A fitted model's guesses for possibly hypothetical materials.

Formula; Functional; Barrier height ΦBn [eV]
Au(111) deposited on ThO2(111) (fluorite type); ML-r2SCAN+rVV10 with HSE06 band edges; 3.35